Machine-learning estimates, not calculations

| compound | theory | work of separation W_sep [J m⁻²] |
|---|---|---|
| P6322 Ni3N(11-21) on Im-3m Fe(110) | ML-r2SCAN+rVV10 | 4.19 |